# Neural-network predictions for materials that may not exist (not calculations)

According to ML-r2SCAN meta-GGA, TaGa$_{6}$Ge in Pm$\bar{3}$, cubic has a R(450 nm) of 65 %. According to ML-r2SCAN meta-GGA, Mg$_{10}$ZnIn$_{6}$ in P$\bar{3}$1m, trigonal has a R(450 nm) of 83 %.